Calculated results with some random noise added

compound, case, theory, ε(0/-1) above the valence band maximum [eV]
silicon, vacancy of Si next to interstitial F, approximate HSE06, 1.24